A fitted model's guesses for real and hypothetical materials:

- amorphous Zr55B40P5: ML-r2SCAN (remark: a learned potential made the glass; the modulus is about 15% above a fully relaxed glass's) E 152 GPa
- MgRh2Bi (Fm-3m, #225), neutral Bi monovacancy (V(Bi)), Bi-rich: ML-r2SCAN defect formation energy 0.8 eV
- Al4Ga8Cu3Ag2Rh6 (Pmmn), neutral Cu vacancy, Cu-rich: ML-r2SCAN defect formation energy 0.3 eV
- ZnGeN2 (I-42d), neutral N vacancy, N-rich: ML-r2SCAN defect formation energy 3.0 eV
- cubic Sc4C3(110)/cubic silicon(110): ML-r²SCAN+rVV10 with HSE06 band edges valence band step from Si to Sc4C3 0.6 eV
- rhenium on a gallium nitride (000-1) substrate: ML-r²SCAN with HSE06 band edges (remark: this method failed a lab check) ΦBn 0.8 eV
- orthorhombic dicobalt silicide (100)/orthorhombic zinc silicon nitride (010): ML-r²SCAN+rVV10 with HSE06 band edges (remark: this method failed a lab check) ΦBn 2.6 eV
- HfSnS3 (Pnma, #62), Sb at the Sn position (Sb(Sn)): ML-r²SCAN+rVV10 with HSE06 band edges (remark: further charges may be stable) E(+/0) - E_VBM 1.5 eV
- cobalt monoantimonide/amorphous silica stack: ML-r2SCAN (remark: a learned potential made the glass) unrelaxed work of separation 0.0 J/m2
- In9Cu3As2P4Se6 (Fdd2, #43): ML-r2SCAN mean κ_lat at 300 K with no phonon–isotope scattering (r2SCAN phonon BTE) 3 W/mK
- HfSiO4 (I41/amd), N on O's site: ML-PBE0 (remark: further charges may be stable) E(0/-) - E_VBM 3.0 eV
- CaAgIn (Pnma): ML-r²SCAN+rVV10 bulk modulus B 55 GPa
- (201) ordered Zr2.5Ti0.5Si2 surface (P4/m, #83): ML-r²SCAN+rVV10 surface energy per unit area 2.3 J/m2
- ML bismuth oxybromide in contact with AuIn2(111): ML-r²SCAN+rVV10 with HSE06 band edges (remark: this method failed a lab check) ΦBn -0.4 eV
- interface of AlP0.625As0.375 with Al0.5Ga0.5As0.625P0.375 (substrate: GaAs(001)): ML-HSE06 + spin-orbit coupling (remark: this method failed a lab check) valence band step from Al0.5Ga0.5As0.625P0.375 to AlAs0.375P0.625 -0.4 eV
- interface of Ga0.875Al0.125P with Al0.1875Ga0.8125P0.875Sb0.125 (substrate: InP(001)): ML-HSE06 + spin-orbit coupling (remark: this method failed a lab check) conduction band step from Al0.125Ga0.875P to Al0.1875Ga0.8125P0.875Sb0.125 0.1 eV